- Hf4Zr4In3 [Immm]: ML-r²SCAN, quasi-harmonic to first order mean linear thermal expansion at 300 K by r2SCAN 8.4 10⁻⁶/K
- monoclinic Cs₈HfMo₆O₂₄ [C2/m]: ML-r2SCAN mean electron effective mass 12.8 electron masses
- LaPd2B [P6222], Pd migration by the vacancy mechanism, path: the easiest: ML-r²SCAN on a learned potential's paths migration barrier 1.05 eV
- Ho4Ga2AlSi2 [C2/m]: ML-r2SCAN bulk modulus 81 GPa